# Values estimated by a neural network for known or invented materials (not first-principles results)

the W18CS35(0001) surface (No. 156) was studied in ML-r2SCAN+rVV10, where its γ_surf equals 0.16 J m-2. The (010) surface of Zr3Al2SiN (Cmc21) was studied in ML-r2SCAN, where its γ_surf equals 1.63 J m-2. Within ML-r2SCAN+rVV10, the ScSbI3O(1 0 0) surface (No. 2) is found to have a γ_surf of 0.14 J m-2. Within ML-r2SCAN, the Cu3Tl(1 1 4) surface (No. 139) is found to have a γ_surf of 0.77 J m-2. Within ML-r2SCAN, the Pd4Al(1 2 1) surface (No. 87) is found to have a γ_surf of 1.50 J m-2. the BaSrMgWO6(3 1 1) surface (No. 216) was studied in ML-r2SCAN, where its γ_surf equals 1.26 J m-2. Within ML-r2SCAN, the SrCdZnF6(1 0 1) surface (No. 102) is found to have a γ_surf of 0.53 J m-2. Within ML-r2SCAN, the NbIrLi3(1 5 1) surface (No. 63) is found to have a γ_surf of 1.10 J m-2. the Y2Pd3Sn5(0 1 0) surface (No. 36) was studied in ML-r2SCAN, where its γ_surf equals 0.84 J m-2. the LaAl5Si(10-11) surface (No. 194) was studied in ML-r2SCAN, where its γ_surf equals 0.94 J m-2. the PdPt5Sb(1 1 2) surface (No. 123) was studied in ML-r2SCAN, where its γ_surf equals 1.39 J m-2. Within ML-r2SCAN, the Ba16Pt8O23Se(0 0 1) surface (No. 38) is found to have a γ_surf of 0.50 J m-2. Within ML-r2SCAN+rVV10, the (100) surface of Cd2Ga2Se5 (Pbca) is found to have a γ_surf of 0.43 J m-2. the LaIrW3O12(02-21) surface (No. 148) was studied in ML-r2SCAN, where its γ_surf equals 0.70 J m-2. Within ML-r2SCAN, the MoO3(1 1 0) surface (No. 33) is found to have a γ_surf of 0.46 J m-2. the LiMgPdSi(1 1 0) surface (No. 216) was studied in ML-r2SCAN, where its γ_surf equals 0.94 J m-2.